A fitted model's guesses for materials that may not exist (not simulated directly)

* rhombohedral Al4La6O15 (R3), lanthanum antisite on the aluminum site (LaAl), at the defect's most favorable μ limit: ML-r2SCAN with HSE06 band edges (remark: further charges may be stable) defect formation energy with EF halfway between the VBM and CBM 2.4 eV
* monoclinic calcium dihydrogen pyrophosphate (C2/c), lithium atom occupying a calcium lattice site (LiCa), at the defect's most favorable μ limit: ML-r2SCAN with HSE06 band edges (remark: further charges may be stable) defect formation energy with EF halfway between the VBM and CBM -0.1 eV
* monoclinic Ba3BiMo2NbO13 (P2_1/c), niobium self-interstitial (Nb(i)), at the defect's most favorable μ limit: ML-r2SCAN with HSE06 band edges (remark: further charges may be stable) defect formation energy with EF halfway between the VBM and CBM 2.3 eV
* monoclinic AgCuS4Sb2 (P2_1/m), vacant antimony site (VSb), at the defect's most favorable μ limit: ML-r2SCAN with HSE06 band edges (remark: further charges may be stable) defect formation energy with EF halfway between the VBM and CBM 1.0 eV